These calculated values have been blurred a little, so none is exact

We ran approximate HSE06 on Ge replacing a La atom next to a Ge atom occupying a La site in hexagonal La2O3 [P-3m1] and found that its energy released by the reaction Ge_La(+1) + Ge_La(+1) → Ge_La–Ge_La(+2) is -0.32 eV. We ran approximate HSE06 on a Ta atom occupying a Hf site next to an Y_Hf substitution in Hf0.5Zr0.5O2 in hafnia's polar orthorhombic form, with Hf and Zr in alternate (001) planes and found that its ε(+1/0) − E_V is 0.4 eV. When a complex of a single Sb atom replacing Si and Bi at a site normally held by Si at nearest-neighbour separation in silicon is calculated with approximate HSE06, the binding energy (Fermi level at mid-gap) is -0.27 eV. We ran approximate HSE06 on the Zr_In-F_i complex in bixbyite In2O3 and found that its E(+1/0) − E_VBM is 0.92 eV. When a complex of F in place of one O atom and Y at a Hf site in polar orthorhombic HfO2 is calculated with approximate HSE06, the binding energy in the neutral charge state is 4.74 eV. We ran approximate HSE06 on F on the N site paired with a Sn atom occupying a Ga site in wurtzite GaN and found that its energy gain upon F_N(0) + Sn_Ga(+1) → F_N–Sn_Ga(+1) is 1.91 eV. We ran approximate HSE06 on one Cu atom in an interstitial position adjacent to the Ca-on-Al substitution in α-Al2O3 (remark: the host may rearrange around Ca_Al–Cu_i(-2); the host may rearrange around Cu_i(-1)) and found that its binding energy at E_F = the conduction band's bottom is 0.75 eV.